Values estimated by a neural network

[ML-DFT (r2SCAN)] CrSnON [P4/mmm]: Re(ε) at 633 nm = -4
[ML-DFT (r2SCAN)] ScRuSi3 (scandium ruthenium silicide) [I4mm]: Re(ε) at 633 nm = 2
[ML-DFT (r2SCAN)] Sm-Mg-Sn compound Sm2MgSn5 [Pbam]: Re(ε) at 633 nm = -13
[ML-r2SCAN+rVV10] BiRh2Se2 (bismuth rhodium selenide) [P63/mmc]: Re(ε) at 633 nm = -1
[ML-DFT (r2SCAN)] La2VNb4Ge3 (lanthanum vanadium niobium germanide) [P-4m2]: Re(ε) at 633 nm = 3
[ML-DFT (r2SCAN)] Sn-Rh-Al compound Sn3RhAl2 [P4/mmm]: Re(ε) at 633 nm = -13
[ML-r2SCAN+U] CaNbV2O8 (calcium niobium vanadium oxide) [P-3m1]: Re(ε) at 633 nm = 4
[ML-DFT (r2SCAN)] Y2Al5Ag3Hg3Pd9 [P3m1]: Re(ε) at 633 nm = -8